ML estimates.

ML-r2SCAN+U predicts that triclinic Ti₅Cr₄SiO₁₈ (No. 2) has a site magnetic moment (max.) of 2.37 μB. ML-r2SCAN predicts that cubic AuFe₃MgAs₄ (No. 215) has a site magnetic moment (max.) of 3.11 μB. ML-r2SCAN predicts that Nb2Cr4N3 (P21/m) has a site magnetic moment (max.) of 2.21 μB. ML-r2SCAN predicts that orthorhombic In₃MnTa₂ (No. 63) has a site magnetic moment (max.) of 3.40 μB. ML-r2SCAN predicts that orthorhombic CuY₂O₄ (No. 64) has a site magnetic moment (max.) of 0.52 μB. ML-r2SCAN predicts that rhombohedral Sn₃PuY₃ (No. 161) has a site magnetic moment (max.) of 4.8 μB. ML-r2SCAN+U+rVV10 predicts that orthorhombic VLa₂O₆ (No. 58) has a site magnetic moment (max.) of 0.41 μB. ML-r2SCAN+U gives orthorhombic FeCo₂O₃ (No. 66) a site magnetic moment (max.) of 3.61 μB.